Estimated by a model fitted to DFT

estimated r2SCAN+rVV10 gives P4/mbm Nb3B2(111) on Pm-3m SmRh(100) a work of separation of 4.7 J/m².
estimated r2SCAN+rVV10 gives Pa-3 CuS2(100) on Ia-3 Pr2O3(100) (remark: this method failed a lab check: work of separation) a work of separation of 1.2 J/m².
estimated r2SCAN+rVV10 predicts that the interface between tin(100) and TiAl-ended Ti3AlC(111) (remark: this method has passed no lab check, and failed one on pairs that react) has a work of separation of 2.7 J/m².
estimated r2SCAN+rVV10 gives cubic LaRu2(111) deposited on tetragonal yttrium disilicide (001) a work of separation of 2.9 J/m².